Machine-learning estimates, not calculations

With estimated r2SCAN+rVV10, we obtain for Co2Al9 (011) on top of 4H SiC (0001)B (remark: this method failed a lab check: work of separation) a work of separation of 3.3 J m-2.

With estimated r2SCAN+rVV10, we obtain for Zr5Si3 (10-10) on top of NbIr3 (110) a work of separation of 5.8 J m-2.

Calculations on P-6m2 MoC(10-10) on Cmcm CaPtO3(011) with estimated r2SCAN+rVV10 (remark: this method failed a lab check: work of separation) yield a work of separation of 2.6 J m-2.

Calculations on TiB2 (10-12) on top of MgPd (110) with estimated r2SCAN+rVV10 yield a work of separation of 2.6 J m-2.

Calculations on Tb (10-11) on top of Zr3AlN (010) with estimated r2SCAN+rVV10 yield a work of separation of 3 J m-2.

With estimated r2SCAN+rVV10, we obtain for Hf5Si3 (10-10) on top of Ag (111) a work of separation of 2.9 J m-2.

Calculations on InP (110) on top of CoCr2O4 (110) with estimated r2SCAN+rVV10 yield a work of separation of 1.2 J m-2.

Calculations on the Pb (111)/MgF2 (101) interface with estimated r2SCAN+rVV10 (remark: this method failed a lab check: a work of adhesion's change between two substrates) yield a work of separation of 0.3 J m-2.

With estimated r2SCAN+rVV10, we obtain for Pm-3n Mo3Ga(100) on P42/mnm MnF2(100) (remark: this method failed a lab check: work of separation) a work of separation of 1.5 J m-2.

Calculations on TaB (111) on top of ZrSi2 (001) with estimated r2SCAN+rVV10 yield a work of separation of 3.7 J m-2.

With estimated r2SCAN+rVV10, we obtain for V5Si3 (101) on top of OsSb2 (010) (remark: this method failed a lab check: work of separation) a work of separation of 2.6 J m-2.

With estimated r2SCAN+rVV10, we obtain for ZrB12 (110) on top of VRh3 (110) a work of separation of 5.4 J m-2.